Estimates, from a fitted model

Table. ML-estimated mean atomic volume [Å³].
TaNi$_5$Si$_3$: 11.9
Li$_3$TaSe$_4$: 26
K$_2$Cr$_4$CuH$_4$O$_{16}$: 13.4
SiS$_{1.6}$O$_{0.4}$: 22
SmHgAu: 23
Ca$_2$BaO$_2$Cl$_2$: 21
SnTa$_4$S$_8$: 20
PbBr$_4$ (lead(IV) bromide): 36
Gd$_2$HgPt$_2$: 22
KCaPO$_4$: 13.6
P$_2$Eu$_4$S: 28
RbEuP4O12: 13.8
ReNi: 12.7
CdPt$_3$N: 14.3
MgVSbO$_6$: 10.9
Cu$_2$H$_{11}$C$_5$OI$_2$N: 12.6